Machine-learning estimates for real and hypothetical materials (not simulated directly)

1. potassium cobalt fluoride (KCoF<sub>3</sub>) (space group #221): ML-HSE06 hybrid DFT optical dielectric constant 2.26
2. interface between GdSi and 6H-SiC(0001): ML-r2SCAN meta-GGA interfacial energy σ 1.95 J m-2
3. Tl<sub>7</sub>AsS<sub>2</sub> (space group #63): an ML model of an optimally tuned hybrid with spin-orbit coupling estimated band-gap energy 0.42 eV
4. cerium palladium antimonide Ce<sub>3</sub>Pd<sub>6</sub>Sb<sub>5</sub> (space group #59): ML-r2SCAN meta-GGA K<sub>0</sub> 98 GPa